{"compound": "GdCuZn", "space_group": "Pnma", "system": "(210) surface", "method": "ML-r²SCAN", "r²SCAN adsorption energy of H [eV]": -0.7}
{"compound": "Sc3HgBi6Sb2Te6", "space_group": "P21/m", "system": "(001) surface", "method": "an ML model of the study of adsorption in HSE06 (starting from r²SCAN's structures)", "HSE06 adsorption energy of NH3 [eV]": -0.6}